Magnesium at the aluminum position (MgAl) in tetragonal SrGaAlSe4 (P4/nbm) (in the growth limit that most favours this defect) was studied in ML-r²SCAN with HSE06 band edges (remark: further charges may be stable), where its defect formation energy at mid-gap equals 0.39 eV.

Cobalt at the gallium position (CoGa) in orthorhombic LaGaO3 (Pnma) (in the growth limit that most favours this defect) was studied in ML-r²SCAN with HSE06 band edges (remark: further charges may be stable), where its defect formation energy at mid-gap equals 0.16 eV.

Within ML-r²SCAN with HSE06 band edges, an oxygen-site vacancy (VO) in hexagonal Mg4Ta2O9 (P63/m) (in the growth limit that most favours this defect) (remark: further charges may be stable) is found to have a defect formation energy at mid-gap of 0.74 eV.

Interstitial H in AgIn2AsS2 (I-4m2) (in the growth that favours it most) was studied in ML-r²SCAN+rVV10 with HSE06 band edges (remark: further charges may be stable), where its defect formation energy at mid-gap equals 0.93 eV.

Si on Sr's site in SrLu2S4 (Pnma) (in the growth that favours it most) was studied in ML-r²SCAN+rVV10 with HSE06 band edges (remark: further charges may be stable), where its defect formation energy at mid-gap equals 1.77 eV.

Ru on B's site in B2O3 (R-3c) (in the growth that favours it most) was studied in ML-r²SCAN with HSE06 band edges (remark: further charges may be stable), where its defect formation energy at mid-gap equals 3.19 eV.

Calcium at the potassium position (CaK) in monoclinic K2CO3 (C2/c) (in the growth limit that most favours this defect) was studied in ML-r²SCAN with HSE06 band edges (remark: further charges may be stable), where its defect formation energy at mid-gap equals -0.06 eV.

Within ML-r²SCAN with HSE06 band edges, antimony at the tellurium position (SbTe) in orthorhombic PtGaTe (Pbca) (in the growth limit that most favours this defect) (remark: further charges may be stable) is found to have a defect formation energy at mid-gap of 0.42 eV.

Within ML-r²SCAN with HSE06 band edges, zirconium at the scandium position (ZrSc) in rhombohedral ScInO3 (R-3) (in the growth limit that most favours this defect) (remark: further charges may be stable) is found to have a defect formation energy at mid-gap of -0.76 eV.

Within ML-r²SCAN with HSE06 band edges, sulfur at the antimony position (SSb) in monoclinic Li11TiSb5 (Cm) (in the growth limit that most favours this defect) (remark: further charges may be stable) is found to have a defect formation energy at mid-gap of 0.81 eV.

Within ML-r²SCAN+rVV10 with HSE06 band edges, arsenic at the sulfur position (AsS) in monoclinic LiRaB3S6 (Cc) (in the growth limit that most favours this defect) (remark: further charges may be stable) is found to have a defect formation energy at mid-gap of 1.83 eV.

Arsenic on the zirconium site (AsZr) in cubic ZrAs4Se8 (F-43m) (in the growth limit that most favours this defect) was studied in ML-r²SCAN+rVV10 with HSE06 band edges (remark: further charges may be stable), where its defect formation energy at mid-gap equals 0.19 eV.

Ba vacancy in Ba2ZnAl2P4 (C2/m) (in the growth that favours it most) was studied in ML-r²SCAN with HSE06 band edges (remark: further charges may be stable), where its defect formation energy at mid-gap equals 1.50 eV.

Carbon at the arsenic position (CAs) in tetragonal MgAs4 (P41212) (in the growth limit that most favours this defect) was studied in ML-r²SCAN with HSE06 band edges (remark: further charges may be stable), where its defect formation energy at mid-gap equals 2.66 eV.

Mg on Na's site in C7H24NNaO5S2 (P-1) was studied in an ML model of the study of a defect (r²SCAN+rVV10, against HSE06's band edges, with one trapped carrier's self-interaction removed) (remark: further charges may be stable), where its mid-gap defect formation energy in the most favourable chemical-potential limit equals 1.74 eV.

Within ML-r²SCAN with HSE06 band edges, an interstitial hydrogen atom (H_i) in orthorhombic K2NaSr6AlSb3P3 (Ibam) (in the growth limit that most favours this defect) (remark: further charges may be stable) is found to have a defect formation energy at mid-gap of 0.96 eV.

Within ML-r²SCAN with HSE06 band edges, an interstitial hydrogen atom (H_i) in rhombohedral ZnS (R3m) (in the growth limit that most favours this defect) (remark: further charges may be stable) is found to have a defect formation energy at mid-gap of 2.16 eV.

Within an ML model of the study of a defect (r²SCAN+rVV10, against HSE06's band edges), V on Fe's site in FeSi15H14 (P1) (remark: further charges may be stable) is found to have a mid-gap defect formation energy in the most favourable chemical-potential limit of 0.70 eV.

Within ML-r²SCAN with HSE06 band edges, a selenium self-interstitial (Se_i) in triclinic Bi4Ta2Se11 (P-1) (in the growth limit that most favours this defect) (remark: further charges may be stable) is found to have a defect formation energy at mid-gap of 0.79 eV.

Interstitial H in W2O3(PO4)2 (Pnma) (in the growth that favours it most) was studied in ML-r²SCAN with HSE06 band edges (remark: further charges may be stable), where its defect formation energy at mid-gap equals -0.83 eV.

Within ML-r²SCAN with HSE06 band edges, an interstitial hydrogen atom (H_i) in monoclinic LuY3O6 (C2) (in the growth limit that most favours this defect) (remark: further charges may be stable) is found to have a defect formation energy at mid-gap of 0.98 eV.

La on Sr's site in SrCaO2 (I41/amd) (in the growth that favours it most) was studied in ML-r²SCAN with HSE06 band edges (remark: further charges may be stable), where its defect formation energy at mid-gap equals -1.60 eV.

Nitrogen on the indium site (NIn) in tetragonal InAlN2 (I-42d) (in the growth limit that most favours this defect) was studied in ML-r²SCAN+rVV10 with HSE06 band edges (remark: further charges may be stable), where its defect formation energy at mid-gap equals 6.51 eV.

Se on Y's site in YAsSe3 (C2/m) (in the growth that favours it most) was studied in ML-r²SCAN+rVV10 with HSE06 band edges (remark: further charges may be stable), where its defect formation energy at mid-gap equals 0.95 eV.